Neural-network predictions for known or invented materials

ML-r2SCAN+rVV10 predicts that the Ir(001)/CrB-structured VB(111) interface (remark: this method failed a lab check) has an ideal work of separation of 5.75 J m⁻².

ML-r2SCAN+rVV10 predicts that the Zr(0001)/fluorite-structured ThO₂(110) interface (remark: this method failed a lab check) has an ideal work of separation of 1.68 J m⁻².